Learned estimates of DFT results for real and hypothetical materials:

With ML-HSE06 + spin-orbit coupling, we obtain for Al0.625Ga0.375As0.5Sb0.5/In0.9375Al0.0625As0.875P0.125, (001) orientation, at the in-plane lattice constant of InP (remark: this method failed a lab check) a band offset VBM(Al0.625Ga0.375As0.5Sb0.5) − VBM(In0.9375Al0.0625As0.875P0.125) of 0.10 eV.